Estimates, from a fitted model

For each compound: ML-estimated volume per atom [Å³]; ML-estimated room-temperature thermal conductivity [W/m·K]; ML-estimated bulk modulus [GPa]; ML-estimated enthalpy of formation ΔH_f [eV/atom]; ML-estimated CTE [ppm/°C]
Mg0.94Zn0.06B2, 9.76 89 140 -0.21 7.1
HfAs2H4O9, 11.68 2.61 46 -1.8 13
Ga3Si, 19.16 35.7 65 -0.05 15
SrFeTa2O7, 12.44 2.01 150 -2.9 7.3
LiFeAsO4F, 11.37 4.17 78 -1.9 11
Ni2O2Tb, 12.12 14.0 150 -2.0 12
GdDySe3, 25.3 1.05 69 -2.1 12
Sr2NiSeO6, 11.95 2.51 130 -2.1 13
TbGa2Pt3, 17.39 23.0 160 -0.9 11
Os3C9Se2S9, 21.3 4.17 17 0.10 16
Gd4Er6Ni9Mo16C15, 13.73 12.1 190 -0.36 8
Pb3WC2N4Cl8, 22.7 0.69 21 -0.61 23
ZrMn0.8Ni0.2F6, 15.99 1.83 19 -3.5 17
PVSe2F6, 17.48 1.29 13 -2.2 24
Mn2CoH5, 7.40 4.62 80 -0.10 18
Ba3Sc2SeO5, 18.31 2.15 90 -3.3 12
MoPONBr0.25Cl5.75, 24.8 1.07 10 -1.0 28
Rb2NaVO4, 17.67 1.11 38 -2.3 26
SrCdAg2P2, 20.9 1.61 65 -0.50 16
ZrNa2PbS4, 22.6 1.07 45 -1.4 18
NaMnC3As3O, 20.5 3.77 21 0.01 18
Mn2AuSb, 18.58 10.1 72 -0.18 15
Ba6Eu4Pt3O18, 15.20 2.77 120 -2.6 9
GaH6SrPO5F, 10.22 1.05 42 -1.7 18